C18H32FeN2O8P2 (1 1 1) (space group P-1, no. 2), from the bulk band edges by ML-hybrid DFT (HSE06) -> ionization potential 5.04 eV
SrMgSn2As3P (space group Pc), (010) surface, from the bulk band edges by ML-DFT (r2SCAN) -> ionization potential 4.58 eV
TaTiSi2Ge2 (space group R-3m, no. 166) by an ML model of the bands' velocities (r2SCAN, with PBEsol's spin-orbit correction) -> r2SCAN plasma frequency 4.16 eV
Ca2Zn2S3Cl2 (space group P1, no. 1) by ML-DFT (r2SCAN) -> optical dielectric constant 3.98
Na3Y3NpS8 (space group R-3m), (0001) surface by an ML model of the study of adsorption in HSE06+D4 (starting from r2SCAN's structures) -> CO adsorption energy (HSE06+D4) -0.42 eV
WNiSi2 (space group Pnma, no. 62) by ML-DFT (r2SCAN) -> B_0 222 GPa
a-SiO2/(Al,Sm)O_x/a-HfO2 (Al:Sm = 50:50 in the interlayer) by ML-DFT (r2SCAN) (remark: a learned potential made the glass; this method failed a lab check; the HfO2 is largely crystalline) -> threshold-voltage change (ΔV_TH) -0.253 V
Fm-3m LiI(100) on P-3c1 Mg4Ta2O9(0001) by ML-r2SCAN+rVV10 with HSE06 band edges -> VBO (LiI − Mg4Ta2O9) 1.86 eV
K2O(111) (Fm-3m) grown on CuGaSe2(110) (I-42d) by ML-r2SCAN+rVV10 with HSE06 band edges -> VBO (K2O − CuGaSe2) 0.66 eV
ZrV2O5 (1 0 1) (space group C2/c, no. 15), from the bulk band edges by ML-hybrid DFT (HSE06) -> ionization potential 5.68 eV
Sc8MoPN10 (space group P4mm, no. 99), neutral N vacancy, N-rich by ML-DFT (r2SCAN) -> defect formation energy 1.30 eV
Sc(0001) on B-ended Ta2B(001) (CuAl2 structure) by ML-r2SCAN+rVV10 (remark: this method failed a lab check) -> interfacial work of separation 4.03 J m-2
CaBiAlO4 (space group I4mm, no. 107) by ML-DFT (r2SCAN) -> average electron effective mass 0.39 m_e
Ti15WO9N16 (10-14) (space group R3, no. 146) by ML-DFT (r2SCAN) -> specific surface energy 1.28 J m-2
Sr2Si3O8 (space group P2_1/c, no. 14) by ML-r2SCAN0 -> total (electronic + ionic) dielectric constant 6.9
RuPd2Cu (space group P4/mmm, no. 123) by ML-DFT (r2SCAN) -> ω_p 5.99 eV
Al3AsP2 (space group P31m, no. 157) by ML-r2SCAN+rVV10 -> average electron effective mass 0.35 m_e
SrInGaAs2 (space group P6_3mc, no. 186), substitutional P impurity at the In site by ML-hybrid DFT (HSE06) (remark: further charges may be stable) -> (+/0) charge transition level above the VBM 0.20 eV
Sr3Si7Zn2 (space group R-3m, no. 166) by ML-DFT (r2SCAN) -> shear elastic modulus 42.7 GPa
K2MgCl4 (space group Pbam) by ML-r2SCAN+rVV10 -> estimated band gap 5.53 eV
BaLi12Nd2Y4B6O25 (space group P-1, no. 2) by ML-r2SCAN+rVV10 -> formation energy per atom -2.97 eV per atom
interface of In0.375Ga0.625As with InAs0.4375Sb0.5625 on a (001) InP substrate by ML-HSE06 + SOC (remark: this method failed a lab check) -> VBO (In0.375Ga0.625As − InAs0.4375Sb0.5625) -0.72 eV
amorphous Ge62Pb29Hf9 oxide by ML-r2SCAN+rVV10 (remark: a learned potential made the glass) -> E_form -1.88 eV per atom
AgBiTe2 (space group P6_3/mmc, no. 194) by ML-r2SCAN+rVV10 -> formation energy per atom -0.15 eV per atom